Formula, Symmetry, Method, Result
WS2(0001) [P6_3/mmc] on top of HfO2(001) [Pbca], -, ML-r²SCAN+rVV10 with HSE06 band edges, valence offset (film less substrate) 3.42 eV
Ra3As3O10Br, P2_12_12_1, ML-r2SCAN, hole mass 14.2 m_e